rhombohedral Mn3Cr9S16 (space group R3m) was studied in ML-HSE06, where its optical permittivity ε_opt equals 8.
Within ML-r2SCAN and r2SCAN+rVV10, LaAgMgTe3 (space group P21/m) is found to have an optical permittivity ε_opt of 9.
Sm2MnScO6 (space group P21/c) was studied in ML-HSE06, where its optical permittivity ε_opt equals 4.5.
Within ML-r²SCAN, tetragonal YBi2O4I (space group P4/mmm) is found to have an optical permittivity ε_opt of 6.0.
Within ML-HSE06, on the structure from r2SCAN+rVV10, triclinic MoO3·H2O (space group P1) is found to have a high-frequency dielectric constant (HSE06) of 3.6.
LiZnSiO2(BO3) (space group Pbam) was studied in ML-r²SCAN, where its optical dielectric constant calculated with r2SCAN equals 2.9.
Within ML-r²SCAN, triclinic Ca3Be2Zn3Te3O5 (space group P1) is found to have an optical dielectric constant calculated with r2SCAN of 5.2.
Cu2MgO4 (space group I41/amd) was studied in ML-HSE06, where its optical permittivity ε_opt equals 4.9.
Within ML-HSE06, triclinic Ca7Hg7GeMoO19 (space group P-1) is found to have an optical permittivity ε_opt of 3.9.
Within ML-r2SCAN and r2SCAN+rVV10, triclinic C9H5ClN2O2 (space group P-1) is found to have an optical permittivity ε_opt of 3.3.
Within ML-r2SCAN+U and HSE06, orthorhombic Mn2SeSO8F2 (space group Pmma) is found to have an optical permittivity ε_opt of 3.3.
Within ML-r²SCAN, monoclinic C18H15NO5 (space group Cc) is found to have an optical dielectric constant calculated with r2SCAN of 3.0.
GaNbO4 (space group P31m) was studied in ML-r²SCAN, where its optical permittivity ε_opt equals 3.9.
Within ML-r²SCAN, trigonal Cs2YTcN4 (space group P3) is found to have an optical dielectric constant calculated with r2SCAN of 4.8.
Within ML-r2SCAN and HSE06, tetragonal LiGaGeSiN4 (space group I-4) is found to have an optical permittivity ε_opt of 4.6.
Within ML-HSE06, tetragonal Ba11(CN2)2N6 (space group P42/mnm) is found to have an optical permittivity ε_opt of 5.5.
Within ML-r²SCAN, triclinic Cs2Sr(CO3)2 (space group P-1) is found to have an optical dielectric constant calculated with r2SCAN of 2.6.
Within ML-r²SCAN, tetragonal LuTaV5ClO16 (space group P4/n) is found to have an optical permittivity ε_opt of 4.3.
Within ML-r2SCAN and PBEsol, BiTa3O9 (space group C2/m) is found to have an optical permittivity ε_opt of 6.1.
Within ML-r2SCAN and PBEsol+U, monoclinic SrAgSbS3 (space group P21/m) is found to have an optical permittivity ε_opt of 9.
orthorhombic Ba3Fe2O5 (space group Immm) was studied in ML-HSE06, on the structure from r2SCAN, where its optical permittivity ε_opt equals 4.6.
BaPr2NiO5 (space group Immm) was studied in ML-HSE06, where its optical permittivity ε_opt equals 4.3.
Within ML-r²SCAN, tetragonal BeCN2 (space group I-4m2) is found to have an optical dielectric constant calculated with r2SCAN of 3.5.
trigonal Ba3Sn2O7 (space group P-31m) was studied in ML-r²SCAN, where its optical permittivity ε_opt equals 4.1.